# Surrogate-model predictions for known or invented materials

formula & symmetry & case & theory & remark & result \\
\hline
monoclinic EuF$_{6}$Ge & Cm & - & ML-r²SCAN0 & - & static dielectric constant 6.10 \\
orthorhombic ordered TlCd$_{0.5}$Hg$_{0.5}$F$_{3}$ & Pmmm & - & ML-r²SCAN & - & hole mass 1.95 m_e \\
FeAs$_{2}$ (101)/rhombohedral BaTiO$_{3}$ (11-20) heterojunction & - & - & ML-r²SCAN+rVV10 with HSE06 band edges & - & valence offset (film less substrate) 2.82 eV \\
ErMoO4F & P21/c & Mg on Er's site, in the growth that favours it most & ML-r²SCAN with HSE06 band edges & further charges may be stable & formation energy with Fermi level in mid gap 1.38 eV \\
tetragonal BeSr$_{3}$Te$_{4}$ & I-42m & Te-on-Sr antisite (Te$_\text{Sr}$) & ML-r²SCAN+rVV10 with HSE06 band edges & further charges may be stable & transition level above valence band (+1/0) 0.49 eV \\
a-Si-Bi-O-N (cation ratio Si:Bi = 82:18, N/(N+O) = 0.19) & - & - & ML-HSE06 & a learned potential made the glass & estimated gap with tail states 3.70 eV \\
orthorhombic BF$_{4}$In$_{3}$O$_{13}$W$_{3}$ & Cmcm & - & ML-HSE06 & - & estimated band gap 5.39 eV \\
triclinic BiMo$_{2}$O$_{7}$ & P-1 & - & ML-r²SCAN+rVV10 & - & plasma frequency 2.08 eV \\
cubic C$_{3}$NiTi$_{4}$ & Fm-3m & - & ML-r²SCAN & - & bulk modulus 214 GPa \\
LaFeCoGe2 (001) & I-4m2, #119 & - & ML-r²SCAN & - & work function 1.98 eV \\
tetragonal As$_{4}$Ba$_{4}$Hf(1 1 0) surface & P4$_{2}$/nmc & from the bulk band edges & ML-r²SCAN+rVV10 & - & ionization potential 3.23 eV \\
tetragonal Nb$_{2}$ScSi$_{2}$ & I4/mmm & - & ML-r²SCAN & - & bulk modulus 150 GPa \\
monoclinic BiFr$_{2}$S$_{4}$Y & P2/m & - & ML-r²SCAN+rVV10 & - & electron effective mass 0.39 m_e \\
ZnBeTe2 & Cmcm & Te migration by the vacancy mechanism, charge: -2, path: the easiest & ML-r²SCAN+rVV10 on a learned potential's paths & - & migration barrier 1.48 eV \\
hexagonal Ge$_{3}$MgPRh$_{6}$ & P-6m2 & - & ML-r²SCAN & - & formation energy -0.63 eV/atom \\
Cs2RbPa2O7 & I4/mmm & (100) surface & ML-r²SCAN+rVV10 & - & work function 4.31 eV \\